Task: estimate the ML-r²SCAN+U result for monoclinic Pt$_3$Ag$_4$Cd$_2$ZnO$_{15}$ (space group P2$_1$/m).
Answer: formation energy per atom -0.6 eV atom⁻¹